ZrCd$_2$O$_4$ in C2/m, (010) surface | ML-DFT-r2SCAN | surface energy 0.9 J/m2